* Bi(0001) deposited on N-ended Ta2N(−12−11): ML-r2SCAN+rVV10 (remark: this method failed a lab check) interfacial cleavage energy 1.25 J m⁻²
* Tl(0001) deposited on SrF2(110): ML-r2SCAN+rVV10 (remark: this method failed a lab check) interfacial cleavage energy 0.34 J m⁻²
* Bi(0001) on Si-ended RuSi(111) (caesium chloride structure): ML-r2SCAN+rVV10 (remark: this method failed a lab check) interfacial cleavage energy 1.09 J m⁻²
* CoAl(110) on TiAl-ended Ti3AlC(111) (antiperovskite structure): ML-r2SCAN+rVV10 (remark: this method failed a lab check) interfacial cleavage energy 4.61 J m⁻²
* Re(0001) deposited on B-ended Ta2B(001): ML-r2SCAN+rVV10 (remark: this method failed a lab check) interfacial cleavage energy 5.44 J m⁻²
* Ru(0001) on V-ended V2AlC(0001) (211 MAX structure): ML-r2SCAN+rVV10 (remark: this method failed a lab check) interfacial cleavage energy 6.09 J m⁻²
* RuAl(110) deposited on Ni2Si(101): ML-r2SCAN+rVV10 (remark: this method failed a lab check) interfacial cleavage energy 4.14 J m⁻²
* Pt(001) deposited on Ti2N(110): ML-r2SCAN+rVV10 (remark: this method failed a lab check) interfacial cleavage energy 4.96 J m⁻²